# Output of a DFT surrogate

compound; space group; system; method; result
CdHfP2; I-42d, no. 122; -; ML-r2SCAN+rVV10; average LTC at 300 K excluding isotope scattering, from r2SCAN Boltzmann transport calculations 7.1 W m⁻¹ K⁻¹
GeFeO3; I4/m, no. 87; absolute temperature 300 K; ML-r2SCAN; kL (no isotope scattering) 9.3 W m⁻¹ K⁻¹